Machine-learning estimates, not calculations

Task: estimate the estimated r2SCAN+rVV10 result for P4/nmm ZrSiS(001) on Fm-3m HfB12(100).
Answer: ideal work of separation 1.56 J/m2